Surrogate-model predictions

Q: What does surrogate HSE06 give for Fe on C's site next to N on C's site in cubic diamond (C)?
A: The binding energy (attraction positive) for Fe_C(0) + N_C(0) → Fe_C–N_C(0) is 3.38 eV.

Q: What does ML-predicted HSE06 give for Fe on Ga's site next to Sc on Ga's site in monoclinic Ga2O3?
A: The energy released by the reaction Fe_Ga(+1) + Sc_Ga(0) → Fe_Ga–Sc_Ga(+1) is 0.11 eV.

Task: estimate the ML-predicted HSE06 result for the Hf_O-N_O complex in HfZrO4 in Pc (an ordered alloy).
Answer: neutral complex dissociation energy 3.05 eV

Task: estimate the estimated HSE06 result for the N vacancy next to an O interstitial in β-Si3N4.
Answer: fixed-charge binding energy (q = +1) 2.93 eV

Q: What does ML-HSE06 give for Be at an interstitial site with Ga on the Sn sublattice as its nearest neighbour in rutile SnO2?
A: The neutral-state association energy is 3.57 eV.

Task: estimate the surrogate HSE06 result for Sr in place of one Ga atom next to a H_i interstitial in wurtzite GaN in P63mc.
Answer: binding energy for Sr_Ga(0) + H_i(+1) → Sr_Ga–H_i(+1) 1.04 eV

Task: estimate the surrogate HSE06 result for Al substituting for Si next to Y in place of one Si atom in α-quartz SiO2.
Answer: binding energy (positive if they attract) (Fermi level at mid-gap) -1.18 eV

Task: estimate the estimated HSE06 result for a single Be atom replacing Al in the first coordination shell of a single Ni interstitial in α-Al2O3.
Answer: binding energy (positive if they attract) (Fermi level at the conduction band's bottom) 0.29 eV

Task: estimate the ML-HSE06 result for a fluorine atom occupying an oxygen site paired with yttrium in place of one zirconium atom in zircon-type ZrSiO4.
Answer: binding energy (positive if they attract) (between neutral defects) 6.09 eV

Q: What does ML-predicted HSE06 give for the nearest-neighbour pair of Mo on the Al sublattice and Li on the Al sublattice in wurtzite AlN in P63mc?
A: The binding energy evaluated at mid-gap is 1.45 eV.

Q: What does estimated HSE06 give for sulfur on the oxygen site next to a hydrogen atom at an interstitial site in polar orthorhombic HfO2?
A: The binding energy for all-neutral constituents is 0.26 eV.

Task: estimate the ML-predicted HSE06 result for the Si_As-C_i complex in zinc-blende GaAs.
Answer: charge-conserving binding energy for Si_As(-1) + C_i(+1) → Si_As–C_i(0) 0.95 eV